Estimates for ideal, clean interfaces

1. cubic InTe(100) on cubic LaPb3(100): ML-estimated r²SCAN+rVV10 ideal work of separation 1.17 J/m²
2. cubic Pd13Te3(100) on cubic TiW(100) [bcc (100)]: ML-estimated r²SCAN+rVV10 ideal work of separation 5.25 J/m²
3. cubic Li2S(110) on orthorhombic RuP2(101): ML-estimated r²SCAN+rVV10 ideal work of separation 0.92 J/m²
4. hexagonal Co(10-10) on orthorhombic CuSe2(001): ML-estimated r²SCAN+rVV10 ideal work of separation 2.62 J/m²
5. Pmmn TaNi3(001) on Fd-3m Si(111): ML-estimated r²SCAN+rVV10 (remark: this method failed a lab check: work of separation) ideal work of separation 3.84 J/m²
6. Ba(110)/TiO2(101) (rutile structure): ML-estimated r²SCAN+rVV10 (remark: this method failed a lab check: a work of adhesion's change between two substrates) ideal work of separation 1.66 J/m²
7. orthorhombic YGe(111) on tetragonal VNi3(001): ML-estimated r²SCAN+rVV10 ideal work of separation 3.22 J/m²
8. cubic Al(110) on cubic Ir(111): ML-estimated r²SCAN+rVV10 ideal work of separation 4.57 J/m²